{"compound": "rhombohedral In3NiO6", "space_group": "R3", "method": "ML-r2SCAN+U", "separation of the two highest valence bands in the VBM spin channel [eV]": 0.09}
{"compound": "monoclinic MnFr3O4", "space_group": "C2", "method": "ML-r2SCAN+U", "separation of the two highest valence bands in the VBM spin channel [eV]": 0.03}